Calculated results with some random noise added

Task: estimate the approximate HSE result for the lanthanum–nitrogen complex (La$_\text{Hf}$–N$_\text{O}$) in polar orthorhombic HfO$_2$ (space group Pca2$_1$, orthorhombic).
Answer: E$_{bind}$ (> 0 is attractive) for neutral defects 1.4 eV

Q: What does approximate HSE give for the germanium–hydrogen complex (Ge$_\text{Si}$–H$_\text{i}$) in 4H-SiC (space group P6$_3$mc, hexagonal)?
A: The E$_{bind}$ (> 0 is attractive) for neutral defects is -0.41 eV.

Task: estimate the approximate HSE result for the carbon–calcium complex (C$_\text{O}$–Ca$_\text{Al}$) in alpha-Al$_2$O$_3$.
Answer: E$_{bind}$ (> 0 is attractive) for (C$_\text{O}$-Ca$_\text{Al}$)$^{2-}$ formed from C$_\text{O}^{-}$ + Ca$_\text{Al}^{-}$ -1.42 eV

Q: What does approximate HSE give for Ca on Zr's site next to interstitial F in monoclinic ZrO2 (space group P21/c) (remark: Ca_Zr–F_i(-1) can rearrange into a lower defect; the host may rearrange around Ca_Zr–F_i(-1); Ca_Zr–F_i can rearrange into a lower defect; the host may rearrange around Ca_Zr(0); the host may rearrange around F_i(0); F_i can rearrange into a lower defect)?
A: The E$_{bind}$ (> 0 is attractive) for neutral defects is 0.85 eV.

Q: What does approximate HSE give for the nitrogen–fluorine complex (N$_\text{O}$–F$_\text{i}$) in α-quartz SiO$_2$ (remark: N_O–F_i can rearrange into a lower defect; F_i can rearrange into a lower defect)?
A: The E$_{bind}$ (> 0 is attractive) for (N$_\text{O}$-F$_\text{i}$)$^{+}$ formed from N$_\text{O}^{+}$ + F$_\text{i}^{0}$ is 2.8 eV.

Task: estimate the approximate HSE result for the aluminum–hydrogen complex (Al$_\text{Si}$–H$_\text{i}$) in c-Si.
Answer: E$_{bind}$ (> 0 is attractive) for (Al$_\text{Si}$-H$_\text{i}$)$^{0}$ formed from Al$_\text{Si}^{-}$ + H$_\text{i}^{+}$ 0.85 eV